{"formula": "NaGeTaO5", "sg": "C2/c", "case": "neutral Na vacancy, Na-rich", "xc": "ML-r²SCAN", "defect formation energy [eV]": 5.49}
{"formula": "cubic Cd₃BeS₄", "sg": "P-43m", "case": "neutral Vac_{Cd} center, Cd-rich", "xc": "ML-r²SCAN", "defect formation energy [eV]": 4.12}